According to ML-r2SCAN+rVV10 with HSE06 band edges, cubic CdS(110) grown on Bi4Si3O12(110) has a valence band lineup (CdS measured from Bi4Si3O12) of 1.00 eV.
According to ML-r²SCAN, ordered BaSn1.5Ge1.5 [#187] (remark: without LO-TO splitting) has a highest optical phonon frequency at Γ of 196 cm-1.
At the ML-r²SCAN level, melt-quenched amorphous Mo55Co32Si13 (remark: a learned potential made the glass; the modulus is about 15% above a fully relaxed glass's) shows an E-modulus of 185 GPa.
At the ML-HSE level, magnesium on the cadmium site (Mg_{Cd}) in ordered CdSiAs0.5P1.5 [#5] (remark: further charges may be stable) shows a trap level E_t − E_v (+/0) of 0.01 eV.
According to ML-r²SCAN, W3Tc on amorphous HfSiO4 with 4.5 O/nm² between them (remark: a learned potential made the glass; this method failed a lab check) has a WF_eff of 4.65 eV.
According to ML-r²SCAN, Hf4ZrC4 [#18] has an incompressibility of 204 GPa.
At the ML model of a dielectric-dependent hybrid + spin-orbit coupling level, K0.5Ag0.5NbO3/LaAl0.75In0.25O3 on SrTiO3(001) (remark: this method failed a lab check) shows a conduction band lineup (LaAl0.75In0.25O3 measured from K0.5Ag0.5NbO3) of 3.20 eV.
At the ML-r²SCAN level, a neutral missing indium atom (v_{In}) in Sc5Fe2In4 [#55] (In-rich growth conditions) shows an E_f of 2.04 eV.
According to an ML model of the study of adsorption in HSE06 (starting from r2SCAN's structures), the (51-2) facet of Sr2Ag3Al [#8] has a ΔE_ads(HCOO) at the HSE06 level of -3.24 eV.
At the ML-r²SCAN level, Nb3Ni3Au2 [P42/n] shows a predicted band gap of 0.00 eV.
According to ML-r2SCAN, quasi-harmonic to first order, Sr9Al3Ni6Ge3Mo4N8 [Cm] has a r2SCAN-calculated average linear thermal expansivity at T = 300 K of 9.6 ppm/K.
At the ML-r²SCAN level, NaTaB3 [R-3m] shows a predicted band gap of 0.00 eV.
According to ML-r2SCAN+rVV10, the (100) facet of KCdAsBr6 [#76] has a surface formation energy of 0.21 J/m^2.
At the ML-r2SCAN+U level, AgBMnF6 [#15] (remark: without LO-TO splitting) shows a highest optical phonon frequency at Γ of 997 cm-1.
At the ML-HSE06 + spin-orbit coupling level, the junction between Si0.5625Ge0.3125Sn0.125 and Si, pseudomorphic on Si0.84Ge0.16(001) (remark: this method failed a lab check) shows a conduction band lineup (Si measured from Si0.5625Ge0.3125Sn0.125) of -0.17 eV.
At the ML-HSE level, Cs3MoW3Br18Cl3 [R3] shows an electronic part of the relative permittivity (ε_el) of 3.86.